# A fitted model's guesses for real and hypothetical materials (not simulated directly)

- CuBaFrCl4 (P2_1/m): ML-r2SCAN+rVV10 hole density of states mass 8.2 m_e
- La2TlLuSe5 (P31c): ML-r2SCAN+rVV10 hole density of states mass 0.75 m_e